Rough figures, taken from calculations and perturbed at random.

If you need the electron barrier from Cd$_{0.125}$Zn$_{0.875}$O into Mg$_{0.125}$Cd$_{0.1875}$Zn$_{0.6875}$O for a Zn$_{0.875}$Cd$_{0.125}$O/Mg$_{0.125}$Cd$_{0.1875}$Zn$_{0.6875}$O heterostructure, (10$\bar{1}$0) orientation, at the in-plane lattice constant of ZnO, approximate HSE06 + SOC gives about 0.13 eV.
Entry for a Ga$_{0.5}$In$_{0.5}$As/Ga$_{0.375}$In$_{0.625}$As heterostructure, (001) orientation, at the in-plane lattice constant of InP: approximate HSE06 + SOC electron barrier from In$_{0.5}$Ga$_{0.5}$As into In$_{0.625}$Ga$_{0.375}$As = 0.13 eV.
The approximate HSE06 + SOC result for the electron barrier from GaAs into AlAs of a GaAs/AlAs heterostructure, (001) orientation, at the in-plane lattice constant of AlAs$_{0.8125}$P$_{0.1875}$ is 0.11 eV.
Density functional theory with approximate HSE06 + SOC puts the electron barrier from Al$_{0.5625}$Ga$_{0.4375}$P into In$_{0.0625}$Ga$_{0.9375}$P for a Ga$_{0.4375}$Al$_{0.5625}$P/Ga$_{0.9375}$In$_{0.0625}$P heterostructure, (001) orientation, at the in-plane lattice constant of GaP at about 0.27 eV.
In the case of an InSb/In$_{0.8125}$Al$_{0.0625}$Ga$_{0.125}$Sb heterostructure, (001) orientation, at the in-plane lattice constant of InSb, the electron barrier from InSb into In$_{0.8125}$Al$_{0.0625}$Ga$_{0.125}$Sb from approximate HSE06 + SOC is about -0.18 eV.
Note that the approximate dielectric-dependent hybrid + SOC electron barrier from SrTi$_{0.25}$Ge$_{0.75}$O$_{3}$ into La$_{0.5}$Y$_{0.5}$ScO$_{3}$ for a SrGe$_{0.75}$Ti$_{0.25}$O$_{3}$/Y$_{0.5}$La$_{0.5}$ScO$_{3}$ heterostructure, (001) orientation, at the in-plane lattice constant of SrTiO$_{3}$ (remark: this method failed a lab check: barrier for electrons) is 1.97 eV.
